These calculated values have been blurred a little, so none is exact.

For YC2 in contact with β-Ga2O3(-201) (remark: this method failed its lab check), the electron barrier at the approximate r2SCAN with HSE06 band edges level of theory is about -0.32 eV.
Our approximate r2SCAN estimate of the segregation energy per defect for a Σ13(320) grain boundary in Mo, second form, with C in hole 1 and O in hole 2 is -2.32 eV.
We consider Sb substituting for Ge in plane 3 (site 3, 2 Ge and 2 Si neighbors) at the a-Ti0.50(Si,Ge)0.50/Si0.5Ge0.5 interface, sample 9, for which the approximate r2SCAN (VASP, relaxed, spin orbit: False) segregation energy from the bulk is -0.27 eV.
For the interface of GaAs grown on (110) germanium, approximate HSE06 gives the valence band offset (GaAs less Ge) as about -0.5 eV.
The table lists the approximate HSE06 binding energy (positive if they attract) (Fermi level at the conduction band's bottom) for a nearest-neighbor C_Ga–Ca_Ga pair in gallium(III) nitride as about 1.4 eV.
For the hole barrier for CaAg(010) deposited on Nd2O2Se(0001) (remark: this method failed a lab check: a barrier's change between two metals on one substrate; 4f levels left out), the approximate r2SCAN+rVV10 with HSE06 band edges value is about 3.15 eV.
